Estimated by a model fitted to DFT

Q: What does estimated r2SCAN+rVV10 give for Pm-3m LaMg(110) on P-3m1 Er2O2Se(0001) (remark: this method failed a lab check: work of separation)?
A: The work of interfacial separation is 1.54 J m⁻².

Q: What does estimated r2SCAN+rVV10 give for P6/mmm LaGa2(0001) on Cmce Ga(111)?
A: The work of interfacial separation is 2.45 J m⁻².

Task: estimate the estimated r2SCAN+rVV10 result for Pm-3m TbZn(110) on P63mc PbI2(0001) [4H polytype] (remark: this method failed a lab check: work of separation).
Answer: work of interfacial separation 1.04 J m⁻²

Task: estimate the estimated r2SCAN+rVV10 result for YMg(100) [Pm-3m] with a Ta2GaC(0001) [P6_3/mmc] overlayer.
Answer: work of interfacial separation 3.06 J m⁻²

Task: estimate the estimated r2SCAN+rVV10 result for HgI2(001) [P4_2/nmc] with a TiSi(001) [Pnma] overlayer (remark: this method failed a lab check: work of separation).
Answer: work of interfacial separation 0.78 J m⁻²

Q: What does estimated r2SCAN+rVV10 give for KSnAs(10-10) [P6_3mc] with a SrS(100) [Fm-3m] overlayer?
A: The work of interfacial separation is 0.51 J m⁻².

Task: estimate the estimated r2SCAN+rVV10 result for RbAlF4(001) [P4/mbm] with a SiO2(001) [P4_32_12] overlayer.
Answer: work of interfacial separation 0.41 J m⁻²

Task: estimate the estimated r2SCAN+rVV10 result for Fd-3m Si(100) on I-42d ZnGeAs2(100).
Answer: work of interfacial separation 1.65 J m⁻²

Q: What does estimated r2SCAN+rVV10 give for I4/mmm HfH2(101) on Fm-3m LiF(100) (remark: this method failed a lab check: work of separation)?
A: The work of interfacial separation is 0.53 J m⁻².

Task: estimate the estimated r2SCAN+rVV10 result for the WSi2(001)–Tl(0001) interface (remark: this method has passed no lab check, and failed one on pairs that react).
Answer: work of separation (WoS) 1.52 J m⁻²

Q: What does estimated r2SCAN+rVV10 give for P63/mmc Zr2InN(0001) on P63/mmc Ti2InN(0001)?
A: The work of interfacial separation is 4.02 J m⁻².

Task: estimate the estimated r2SCAN+rVV10 result for MoTe2(0001) [P6_3/mmc] with a PrMg2(110) [Fd-3m] overlayer (remark: this method failed a lab check: work of separation).
Answer: work of interfacial separation 1.12 J m⁻²